ML estimates (not simulated directly)

Within ML-r²SCAN with spin–orbit coupling, Sr3CaF8 (space group Cmce) is found to have a linear-in-k valence-band spin-splitting parameter of 0.0000 eV Å. BaScBSe₄ (space group C2/m) was studied in ML-r²SCAN with spin–orbit coupling, where its linear-in-k valence-band spin-splitting parameter equals 0.0000 eV Å. Within ML-r²SCAN with spin–orbit coupling, Pt₂GeS₃ (space group Cmc2₁) is found to have a linear-in-k valence-band spin-splitting parameter of 0.2152 eV Å. Within ML-r²SCAN with spin–orbit coupling, Al₇H₆N₄Bi (space group P1̄) is found to have a linear-in-k valence-band spin-splitting parameter of 0.0000 eV Å. thallium niobate (space group P3̄1c) was studied in ML-r²SCAN with spin–orbit coupling, where its linear-in-k valence-band spin-splitting parameter equals 0.0000 eV Å. CH₄AgClN₂Se (space group Pbca) was studied in ML-r²SCAN with spin–orbit coupling, where its linear-in-k valence-band spin-splitting parameter equals 0.0000 eV Å. Ba₁₈H₂₀N₄O₈ (space group P1̄) was studied in ML-r²SCAN with spin–orbit coupling, where its linear-in-k valence-band spin-splitting parameter equals 0.0000 eV Å. C₁₆H₂₆O₂Se₂ (space group P1̄) was studied in ML-r²SCAN with spin–orbit coupling, where its linear-in-k valence-band spin-splitting parameter equals 0.0000 eV Å. PbInOI (space group P-1) was studied in ML-r²SCAN with spin–orbit coupling, where its linear-in-k valence-band spin-splitting parameter equals 0.0000 eV Å. Within ML-r²SCAN with spin–orbit coupling, C₁₃H₁₄S₄O₅ (space group P1̄) is found to have a linear-in-k valence-band spin-splitting parameter of 0.0000 eV Å. Within ML-r²SCAN with spin–orbit coupling, N₁₈H₁₆ (space group C2/c) is found to have a linear-in-k valence-band spin-splitting parameter of 0.0000 eV Å. Li2Ga2Te3Se (space group C2) was studied in ML-r²SCAN with spin–orbit coupling, where its linear-in-k valence-band spin-splitting parameter equals 0.3060 eV Å. Within ML-r²SCAN with spin–orbit coupling, PaSCl₃ (space group C2/m) is found to have a linear-in-k valence-band spin-splitting parameter of 0.0000 eV Å. CsRbSnTe2S (space group C2/m) was studied in ML-r²SCAN with spin–orbit coupling, where its linear-in-k valence-band spin-splitting parameter equals 0.0000 eV Å. cesium dihydrogen arsenate (space group P2₁/m) was studied in ML-r²SCAN with spin–orbit coupling, where its linear-in-k valence-band spin-splitting parameter equals 0.0000 eV Å. Within ML-r²SCAN with spin–orbit coupling, Pb₂HfF₈ (space group C2/m) is found to have a linear-in-k valence-band spin-splitting parameter of 0.0000 eV Å.